MgHfIrAl (space group P4mm)
functional: ML-r2SCAN
shear modulus: 68 GPa

Mg7Ti7Ga14SeO44 (space group C2/m)
functional: ML-r2SCAN+rVV10
hole effective mass mp*: 9.7 mₑ

CaY2Te4 (space group Imma)
functional: ML-r2SCAN+rVV10
formation enthalpy: -1.73 eV/atom

Mg3In6Si3Sn4As22 (space group I-42m)
functional: ML-r2SCAN+rVV10
hole effective mass mp*: 0.80 mₑ

Fr2PdH6 (space group Fm-3m), temperature: 300
functional: ML-r2SCAN
direction-averaged phonon thermal conductivity of the isotopically pure crystal at room temperature from the Boltzmann transport equation with r2SCAN: 2.26 W m⁻¹ K⁻¹

Mg3Al4WN8 (space group R-3m), (10-10)-oriented surface, from the bulk band edges
functional: ML-r2SCAN
valence band maximum below the vacuum level: 4.62 eV

Zr3Ru2MnB3 (space group Amm2), (120)-oriented surface
functional: ML-r2SCAN
surface energy σ: 2.69 J/m2

La2SiO5(100) covered by CuAu(101)
functional: ML-r2SCAN+rVV10 with HSE06 band edges
ΦBn: 3.19 eV

Na2HfSeS2 (space group P2/m)
functional: ML-r2SCAN and r2SCAN+rVV10
optical permittivity ε_opt: 5.67

triclinic HfZrO4(110) [baddeleyite (110)] covered by orthorhombic Cu2ZnSiS4(010)
functional: ML-r2SCAN+rVV10
remark: this method failed a lab check
work of separation: 0.80 J/m2

cubic PbF2(111)/tetragonal HgI2(001) stack
functional: ML-r2SCAN+rVV10 with HSE06 band edges
valence-band edge of the film above that of the substrate: -1.09 eV

Pd(111) on Hf-ended HfB2(0001) (aluminium diboride structure)
functional: ML-r2SCAN+rVV10
remark: this method failed a lab check
work of separation: 5.66 J/m2

GaAs(100) with an YNi overlayer
functional: ML-r2SCAN
interface energy per unit area: -1.36 J/m2

Nd10S19 (space group P42/n), substitutional O on the S site, in the growth regime where the defect forms most readily
functional: ML-r2SCAN with HSE06 band edges
remark: further charges may be stable
formation energy ΔEf with the Fermi level at the center of the bandgap: 1.48 eV

CeO(SO4) (space group Pnma), (001) surface, from the bulk band edges
functional: ML-HSE06
valence band maximum below the vacuum level: 8.95 eV

ZnSbO3Re (space group P-1)
functional: ML-r2SCAN+rVV10
shear modulus: 33.9 GPa

Zn(0001) on Nb2C(01−11) (anti-CdI2 structure)
functional: ML-r2SCAN+rVV10
remark: this method failed a lab check
work of separation: 2.55 J/m2

a-Mg0.7Al0.3O1.15 on InGaSb2
functional: ML-r2SCAN with hybrid band edges
remark: a learned potential made the glass; this method failed a lab check
conduction band discontinuity (insulator minus the semiconductor): 2.72 eV

Te28.3Hf5O66.7 glass
functional: ML-r2SCAN with HSE06's shift
remark: a learned potential made the glass; this method failed a lab check
predicted Tauc gap energy ET: 3.63 eV

Cu2NiIr2Pt2Rh (space group Amm2)
functional: ML-r2SCAN
shear modulus: 101 GPa

In5Mg12Al2 (space group C2/m)
functional: ML-r2SCAN
free-carrier plasma frequency: 5.06 eV

Ge2V2O7 (space group C2/c)
functional: ML-HSE06
optical permittivity ε_opt: 3.44

amorphous W72B28
functional: ML-r2SCAN
remark: a learned potential made the glass
mass per unit volume: 16.52 g/cm3

In0.375Al0.0625Ga0.5625P/Hg0.25Zn0.75Se on GaP0.75Sb0.25(001)
functional: ML-HSE06 + SOC
remark: this method failed a lab check
valence-band edge of the first layer above that of the second layer: 0.01 eV

Mn3CAs (space group Cmcm)
functional: ML-r2SCAN
formation enthalpy: -0.20 eV/atom

V5H2O10F3 (space group P-1)
functional: ML-r2SCAN
me*: 4.4 mₑ

Zr19Ge14.3O66.7 glass
functional: ML-r2SCAN+rVV10
remark: a learned potential made the glass
mass per unit volume: 4.93 g/cm3

BiZrNbO6 (space group P42nm)
functional: ML-r2SCAN
shear modulus: 69 GPa

Mn3Co3Zn2 (space group R3m), (11-20)-oriented surface
functional: ML-r2SCAN
F adsorption energy (r2SCAN): -1.41 eV

Ti24.3Mg10.3Si2.2O63.2 glass
functional: ML-r2SCAN
remark: a learned potential made the glass
energy of formation (E_form): -2.88 eV/atom

double perovskite Ca3WO6(10-1)/cubic CdTe(110) stack
functional: ML-r2SCAN+rVV10 with HSE06 band edges
valence-band edge of the film above that of the substrate: -2.54 eV

Al2SiS5 (space group P-1), (101)-oriented surface
functional: ML-r2SCAN
valence band maximum below the vacuum level: 6.66 eV